Estimates, from a fitted model

# ML-estimated cell parameter c [Å]; ML-estimated formation enthalpy [eV/atom]; ML-estimated melting point [kelvins]; ML-estimated highest Raman-active frequency [meV]; ML-estimated bulk modulus B [GPa]
Ti0.96Zr0.0975Hf0.0085Al0.934 (P4/mmm, No. 123), 8.3, -0.40, 1798, 43, 110
BaNi1.5Co0.5As2 (I4/mmm), 13.0, -0.69, 1397, 31, 67
EuPt5 (P6/mmm, No. 191), 3.99, -0.52, 2216, 27, 180
HfNbAlC (P63/mmc, No. 194), 14.7, -0.70, 2497, 77, 170
NaPt2O3 (R-3m, No. 166), 9.0, -0.91, 1305, 77, 110
BaNi2As1.96P0.04 (I4/mmm, No. 139), 12.6, -0.72, 1417, 31, 65
Co3SO6 (R3, No. 146), 10.5, -1.44, 1384, 140, 100
K4Hf2Ge3O12 (R-3c, No. 167), 12.2, -2.63, 1825, 110, 90